Estimates for ideal, clean interfaces

Task: estimate the ML-predicted r²SCAN+rVV10 result for rhombohedral Zr<sub>3</sub>O(10-11) covered by orthorhombic platinum silicide (011).
Answer: work of interfacial separation 3.53 J m-2

Q: What does ML-predicted r²SCAN+rVV10 give for TiN(001) on SrHfO3(001) (orthorhombic perovskite structure) (remark: this method failed a lab check: a work of adhesion's change between two substrates)?
A: The work of separation (WoS) is 1.17 J m-2.

Task: estimate the ML-predicted r²SCAN+rVV10 result for P4/nmm LiOH(001) on P63mc CuI(11-20).
Answer: work of interfacial separation 0.18 J m-2

Q: What does ML-predicted r²SCAN+rVV10 give for a film of gold(001) on M′-fergusonite-structured yttrium tantalate (−111) (remark: this method failed a lab check: a work of adhesion's change between two substrates)?
A: The work of separation (WoS) is 0.69 J m-2.

Q: What does ML-predicted r²SCAN+rVV10 give for a film of vanadium(110) on anti-CdI2-structured diniobium carbide (0001) (remark: this method has passed no lab check, and failed one on pairs that react)?
A: The work of separation (WoS) is 5.2 J m-2.

Task: estimate the ML-predicted r²SCAN+rVV10 result for P42/mnm MoO2(101) on P6/mmm YCo5(0001).
Answer: work of interfacial separation 2.54 J m-2

Task: estimate the ML-predicted r²SCAN+rVV10 result for cubic FeNi<sub>3</sub>(100) covered by cubic scandium monoselenide (100).
Answer: work of interfacial separation 2.53 J m-2

Q: What does ML-predicted r²SCAN+rVV10 give for rhombohedral gallium fluoride (01-12) covered by hexagonal aluminum nitride (10-10)?
A: The work of interfacial separation is 1.63 J m-2.

Task: estimate the ML-predicted r²SCAN+rVV10 result for monoclinic zinc pyrovanadate (110) covered by monoclinic Nb<sub>6</sub>C<sub>5</sub>(11-1) (remark: this method failed a lab check: work of separation).
Answer: work of interfacial separation 2.41 J m-2

Q: What does ML-predicted r²SCAN+rVV10 give for a film of tungsten(110) on TiAl-terminated antiperovskite-structured Ti<sub>3</sub>AlC(001) (remark: this method has passed no lab check, and failed one on pairs that react)?
A: The work of separation (WoS) is 4.16 J m-2.

Q: What does ML-predicted r²SCAN+rVV10 give for rhombohedral bismuth telluride (0001) covered by trigonal MgBe<sub>2</sub>N<sub>2</sub>(0001)?
A: The work of interfacial separation is 0.29 J m-2.

Q: What does ML-predicted r²SCAN+rVV10 give for hexagonal cadmium sulfide (0001)B covered by hexagonal CaAgAs(10-10)?
A: The work of interfacial separation is 1.35 J m-2.

Task: estimate the ML-predicted r²SCAN+rVV10 result for I4/mcm Mo5Ge3(100) on P4/mbm Nb3Si2(100).
Answer: work of interfacial separation 3.34 J m-2

Task: estimate the ML-predicted r²SCAN+rVV10 result for cubic germanium(110) covered by spinel zinc thioaluminate (110).
Answer: work of interfacial separation 0.89 J m-2

Task: estimate the ML-predicted r²SCAN+rVV10 result for tin selenide (100) [Pnma] covered by cubic cobalt aluminide (110) (remark: this method failed a lab check: work of separation).
Answer: work of interfacial separation 1.17 J m-2

Q: What does ML-predicted r²SCAN+rVV10 give for L12 ScRh<sub>3</sub>(111) covered by hexagonal NbAu<sub>2</sub>(10-10)?
A: The work of interfacial separation is 5.23 J m-2.

Task: estimate the ML-predicted r²SCAN+rVV10 result for rhombohedral NaRhO<sub>2</sub>(0001) covered by orthorhombic Ti<sub>6</sub>Ge<sub>5</sub>(010) (remark: this method failed a lab check: work of separation).
Answer: work of interfacial separation 0.87 J m-2

Task: estimate the ML-predicted r²SCAN+rVV10 result for Heusler Co<sub>2</sub>MnGe(110) covered by tetragonal pentamolybdenum trisilicide (110).
Answer: work of interfacial separation 4.11 J m-2

Task: estimate the ML-predicted r²SCAN+rVV10 result for orthorhombic lanthanum yttrium oxide (100) covered by rhombohedral cesium germanium iodide (11-20).
Answer: work of interfacial separation 0.45 J m-2

Q: What does ML-predicted r²SCAN+rVV10 give for tetragonal tin monoxide (001) covered by A15 Nb<sub>3</sub>Au(100) (remark: this method failed a lab check: work of separation)?
A: The work of interfacial separation is 1.58 J m-2.

Q: What does ML-predicted r²SCAN+rVV10 give for 1:2 ordered perovskite barium magnesium niobate (0001) covered by rhombohedral Ba<sub>3</sub>Nb<sub>2</sub>O<sub>8</sub>(0001)?
A: The work of interfacial separation is 1.48 J m-2.

Task: estimate the ML-predicted r²SCAN+rVV10 result for cubic Co<sub>2</sub>MnSi(111) covered by monoclinic tantalum triselenide (001).
Answer: work of interfacial separation 2.16 J m-2

Task: estimate the ML-predicted r²SCAN+rVV10 result for tetragonal silver aluminum selenide (101) covered by α-Pt<sub>2</sub>Si(101) (remark: this method failed a lab check: work of separation).
Answer: work of interfacial separation 1.24 J m-2

Task: estimate the ML-predicted r²SCAN+rVV10 result for hexagonal chromium disilicide (10-10) covered by chalcopyrite copper indium telluride (110).
Answer: work of interfacial separation 1.75 J m-2